| compound | space group | system | functional | remark | result |
|---|---|---|---|---|---|
| Ge2SiSe6 | C2/c, #15 | Ga substitutional on Ge | an ML model of the study of a defect (r²SCAN+rVV10, against HSE06's band edges, with one trapped carrier's self-interaction removed) | further charges may be stable | defect's formation energy in mid-gap, under the growth that favours it 0.12 eV |
| Sr2MgS3 | Pnma | (101) surface | ML-r2SCAN | - | ionization energy 4.46 eV |